Estimates, from a fitted model

For each compound: ML-estimated thermal expansion coefficient [10⁻⁶/K]; ML-estimated mean atomic volume [Å³]
Mo0.99W0.01 = 5.1, 15.52
Ti4MoRu5 = 7.8, 14.47
C1 Ce1 Ni3 = 10, 12.97
Li0.8Zn1.2 = 31, 14.95
Zr0.05Ta0.95B1.92 = 6.6, 8.96
Ba2 Bi2 O2 S3 = 16, 24.6
Dy2 S8 Sn1 Zr2 = 10, 22.3
Cu2Ga0.04Ge0.96Se3 = 10, 21.7